Neural-network predictions for materials that may not exist (not simulated directly):

compound & method & remark & Schottky barrier Φ$_n$ [eV] \\
\hline
MoB/AlGaN$_2$(0001) Schottky junction & ML-r²SCAN with HSE06 band edges & this method failed a lab check & 2.24 \\
PdGa$_5$/GaSb(001) Schottky junction & ML-r²SCAN with HSE06 band edges & this method failed a lab check & 0.44 \\
EuSi2 on Ge(001) & ML-r²SCAN with HSE06 band edges & this method failed a lab check & 0.46 \\
TiGa$_3$/Ga$_2$AsP(110) Schottky junction & ML-r²SCAN with HSE06 band edges & this method failed a lab check & 1.03 \\
HfN on BAs(001) & ML-r²SCAN with HSE06 band edges & this method failed a lab check & 1.45 \\
VNi$_2$/CdSe(10$\bar{1}$0) Schottky junction & ML-r²SCAN with HSE06 band edges & this method failed a lab check & -0.16 \\
CaAl$_2$/AlGaN$_2$(000$\bar{1}$) Schottky junction & ML-r²SCAN with HSE06 band edges & this method failed a lab check & 1.36 \\
BaGe$_6$/Si(111) Schottky junction & ML-r²SCAN with HSE06 band edges & this method failed a lab check & 0.67 \\